Room-temperature ML-estimated high-frequency relative permittivity of BaHfAg$_{2}$S$_{4}$: 5.3